formula	symmetry	theory	remark	predicted band gap [eV]
SSeSn	F-43m, No. 216	ML-DFT-HSE06	-	1.32
Ag2Ba5N	Fmmm, No. 69	ML-DFT-HSE06	-	0.00
CsRb2SSe3V	Pnma, No. 62	ML-DFT-HSE06	-	2.32
BaHgSTe	P4_2/mcm, No. 132	ML-DFT-HSE06	-	1.22
CsAg2VTeO3	Ama2	ML-G0W0 with spin-orbit coupling	-	2.59
Hf2S5	P-1, No. 2	ML-HSE06+D3	-	1.89
CrMg2O9Sr3	C2/m, No. 12	ML-DFT-HSE06	-	0.76
Ba15O24Pt5	C2, No. 5	ML-DFT-HSE06	-	2.85
RbLa3NdTaO9	P21/c	ML-DFT-HSE06	4f levels left out	5.24
Sr3ZrO7	Cmcm	ML-evGW0	-	5.59
Cl6InSnTl	P312, No. 149	ML-DFT-HSE06	-	3.48
AcAsTi	Immm, No. 71	ML-DFT-HSE06	-	0.00